Estimates, from a fitted model

Columns: ML-estimated fundamental gap [eV]; ML-estimated enthalpy of formation [eV/at.]
Rb2NaYb0.2Tm0.8Cl6: 4.9 -2.45
SrHgGeTe4: 1.0 -0.63
CrRbSe2: 1.4 -1.01
BeSe0.8S0.2: 3.9 -1.00
ScCu3Se2.75S0.25: 0.60 -0.83
AlGeSe: 1.7 -0.68
RbGeI2.9Cl0.1: 1.7 -0.90
MgAs: 1.1 -0.59
As0.02Sb1.98WO6: 2.5 -1.77
Tb3.6Sm0.4TiSe4O4: 0.33 -2.88
Na2Zn3(GeS4)2: 3.2 -0.90
RbAg5Te3: 0.61 -0.34
Bi2Se0.7S2.3: 0.9 -0.31
Zn0.5Mg0.5AlAsSe: 2.6 -0.86
Li2GeSO6: 6.4 -2.02
Ca2InTa0.8Nb0.2O6: 3.9 -3.00
Na2Mg3Ge2S8: 3.3 -1.20
Li0.4K0.6BiS2: 1.0 -0.79
K2CaLa2Cd2Te7: 2.0 -1.32
Ho5Be2VO12: 3.2 -3.51
BaTbI4: 2.0 -1.78
Sm4S3O4 [No. 38]: 2.6 -3.13
Na1.96Rb0.04CdGeS4: 3.0 -0.96
Cs0.49Rb0.51N3: 5.2 -0.02